Estimated by a model fitted to DFT

compound & theory & remark & result \\
\hline
YAg(110)/Th$_{2}$N$_{2}$Te(101) & estimated r2SCAN+rVV10 & this method failed a lab check: work of separation & work of separation (WoS) 1.2 J/m² \\
PdAs$_{2}$(100)/ZnTe(100) & estimated r2SCAN+rVV10 & this method failed a lab check: work of separation & work of separation (WoS) 0.7 J/m² \\
I4/mmm MoSi2(110) on Pnma BaSi2O5(100) & estimated r2SCAN+rVV10 & this method failed a lab check: work of separation & work of separation (WoS) 0.5 J/m² \\
film of CoAl(110) on Ti-terminated Ti$_{5}$Si$_{3}$(0001) & estimated r2SCAN+rVV10 & this method has passed no lab check, and failed one on pairs that react & interfacial cleavage energy 3.1 J/m² \\
CaSnF$_{6}$(01$\bar{1}$2)/InN(0001)A & estimated r2SCAN+rVV10 & - & work of separation (WoS) 1.1 J/m² \\
Mo$_{3}$B$_{2}$(110)/Cu(100) & estimated r2SCAN+rVV10 & - & work of separation (WoS) 4.2 J/m² \\
P63/mmc Ti2AlC(0001) on P63/mmc Ru(10-10) & estimated r2SCAN+rVV10 & - & work of separation (WoS) 5.8 J/m² \\
TmAu(110)/Cr$_{3}$C(001) & estimated r2SCAN+rVV10 & - & work of separation (WoS) 3.4 J/m² \\
Pt$_{2}$Ge$_{3}$(001)/PdTe$_{2}$(0001) & estimated r2SCAN+rVV10 & - & work of separation (WoS) 1.1 J/m² \\
Ba$_{2}$TiO$_{4}$(001)/NaCl(100) & estimated r2SCAN+rVV10 & - & work of separation (WoS) 0.6 J/m² \\
film of Ir(001) on polar orthorhombic hafnia-structured HfO$_{2}$(100) & estimated r2SCAN+rVV10 & this method failed a lab check: a work of adhesion's change between two substrates & interfacial cleavage energy 2 J/m² \\
TaB$_{2}$(10$\bar{1}$1)/Sb$_{2}$Te$_{3}$(0001) & estimated r2SCAN+rVV10 & this method failed a lab check: work of separation & work of separation (WoS) 0.7 J/m² \\
TbAs(100)/Zr$_{2}$Si(001) & estimated r2SCAN+rVV10 & - & work of separation (WoS) 2.6 J/m² \\
Cu$_{2}$O(111)/AlN(0001)B & estimated r2SCAN+rVV10 & - & work of separation (WoS) 3.9 J/m² \\
film of Rh(111) on Li$_{2}$O(110) & estimated r2SCAN+rVV10 & this method failed a lab check: a work of adhesion's change between two substrates & interfacial cleavage energy 1.5 J/m² \\
Co$_{2}$MnGe(100)/V$_{3}$B$_{4}$(001) & estimated r2SCAN+rVV10 & - & work of separation (WoS) 5.2 J/m² \\
LaSn$_{3}$(100)/Cu$_{3}$TaS$_{4}$(100) & estimated r2SCAN+rVV10 & this method failed a lab check: work of separation & work of separation (WoS) 1.2 J/m² \\
TiSi(110)/CaWO$_{4}$(001) & estimated r2SCAN+rVV10 & this method failed a lab check: work of separation & work of separation (WoS) 0.8 J/m² \\
Pm-3m VRh3(100) on Pm-3m Ni3Si(100) & estimated r2SCAN+rVV10 & - & work of separation (WoS) 5.2 J/m² \\
R-3 NaBiO3(0001) on F-43m CdTe(111)A & estimated r2SCAN+rVV10 & - & work of separation (WoS) 0.5 J/m² \\
Pt(110)/Mg$_{2}$SiO$_{4}$(010) & estimated r2SCAN+rVV10 & this method failed a lab check: work of separation & work of separation (WoS) 1.5 J/m² \\
ZrSi$_{2}$(010)/zinc-blende BN(111)A & estimated r2SCAN+rVV10 & this method failed a lab check: work of separation & work of separation (WoS) 3.3 J/m² \\
F-43m InSb(100) on P42/mnm FeF2(110) & estimated r2SCAN+rVV10 & - & work of separation (WoS) 0.6 J/m² \\
Mo$_{3}$Te$_{4}$(10$\bar{1}$1)/LaNi$_{2}$(100) & estimated r2SCAN+rVV10 & - & work of separation (WoS) 2.3 J/m² \\
SrCaGe(001)/InTaO$_{4}$(010) & estimated r2SCAN+rVV10 & - & work of separation (WoS) 1.6 J/m² \\
WC(10$\bar{1}$1)/Sb(0001) & estimated r2SCAN+rVV10 & - & work of separation (WoS) 1.8 J/m² \\
Er(0001)/AgAlTe$_{2}$(101) & estimated r2SCAN+rVV10 & this method failed a lab check: work of separation & work of separation (WoS) 2 J/m² \\
Pt$_{2}$Ge(11$\bar{2}$1)/Er$_{2}$O$_{2}$Se(01$\bar{1}$1) & estimated r2SCAN+rVV10 & this method failed a lab check: work of separation & work of separation (WoS) 1.3 J/m² \\
P4/nmm TaMoN(001) on Fm-3m Rb2TeCl6(100) & estimated r2SCAN+rVV10 & this method failed a lab check: work of separation & work of separation (WoS) 0.5 J/m² \\
HgIn(10$\bar{1}$4)/ZrS(001) & estimated r2SCAN+rVV10 & - & work of separation (WoS) 0.8 J/m² \\
AuZn(110)/Al(100) & estimated r2SCAN+rVV10 & - & work of separation (WoS) 2.2 J/m² \\
HfRu(111)/Ba$_{3}$SnO(100) & estimated r2SCAN+rVV10 & - & work of separation (WoS) 2.5 J/m² \\